| crystal | symmetry | functional | bare Drude plasma energy [eV] |
|---|---|---|---|
| Y5Pd2Sb | I4/mcm | ML-DFT (r2SCAN) | 1.97 |
| Ba$_2$Ag$_4$Sn$_3$Ga | P-4m2, no. 115 | ML-DFT (r2SCAN) | 4.71 |
| LaMg$_6$PoAu$_5$N | P3m1, no. 156 | ML-DFT (r2SCAN) | 3.30 |
| MnCoCu12Pd2 | Fm-3m, #225 | ML-DFT (r2SCAN) | 5.27 |
| Zr4PtN2 | Cmcm | ML-DFT (r2SCAN) | 3.45 |
| ScMgIrPd | P4mm, no. 99 | ML-DFT (r2SCAN) | 3.37 |
| V4S5Ga | P4/mmm | ML-DFT (r2SCAN) | 2.02 |
| Sc$_8$Ge$_3$PSe$_4$ | R-3m, no. 166 | ML-DFT (r2SCAN) | 3.02 |
| Ba$_2$Cu$_4$AuSb$_3$ | P-4m2, no. 115 | ML-DFT (r2SCAN) | 3.44 |
| Ir2AlW2 | Fddd | ML-DFT (r2SCAN) | 3.47 |
| V$_4$Li$_3$ | P6/mmm, no. 191 | ML-DFT (r2SCAN) | 3.63 |
| UBi | R-3m | ML-r2SCAN+rVV10 | 1.84 |
| Ca$_2$Cu$_2$Si | P-31m, no. 162 | ML-DFT (r2SCAN) | 3.41 |
| Mn4In4Co8Cu4SiB3 | Cmmm | ML-DFT (r2SCAN) | 3.19 |
| niobium monoselenide | Pmc2$_1$, no. 26 | ML-r2SCAN+rVV10 | 2.13 |
| LaIr$_2$Zn$_2$ | P-31m, no. 162 | ML-DFT (r2SCAN) | 3.63 |
| PtHf$_6$Al$_2$ | C2/m, no. 12 | ML-DFT (r2SCAN) | 3.37 |
| Yb2In3Si | Cm | ML-DFT (r2SCAN) | 2.85 |
| Sc$_3$Pt$_2$Zn$_9$ | Ama2, no. 40 | ML-DFT (r2SCAN) | 3.52 |
| Y$_{12}$Te$_4$P$_3$Au$_3$S$_2$ | R3m, no. 160 | ML-r2SCAN+rVV10 | 2.07 |
| TaAsSe4 | C2/m | ML-r2SCAN+rVV10 | 1.86 |
| Ga$_3$Ir$_4$As$_4$ | Immm, no. 71 | ML-DFT (r2SCAN) | 3.44 |
| IrZn$_4$C$_3$ | R-3m, no. 166 | ML-DFT (r2SCAN) | 4.03 |
| SrMg$_2$In$_9$ | P4/mmm, no. 123 | ML-DFT (r2SCAN) | 6.65 |
| Y$_5$Mg$_3$Ga$_{10}$Ir$_2$Au$_4$ | Immm, no. 71 | ML-DFT (r2SCAN) | 3.27 |
| Au6Ge3ON2 | C2/m | ML-DFT (r2SCAN) | 3.28 |
| Ba$_2$Pd$_6$GeBi | C2/m, no. 12 | ML-DFT (r2SCAN) | 2.85 |
| YNi$_3$Zn$_9$ | C2/m, no. 12 | ML-DFT (r2SCAN) | 4.28 |
| MnNi6Rh2 | C2/m | ML-DFT (r2SCAN) | 4.42 |
| Ir$_2$Si$_3$ | C2/m, no. 12 | ML-DFT (r2SCAN) | 4.65 |
| SrAg$_6$Ti$_4$ | R-3, no. 148 | ML-DFT (r2SCAN) | 2.11 |
| RuFe$_2$Zn | P4/mmm, no. 123 | ML-DFT (r2SCAN) | 4.04 |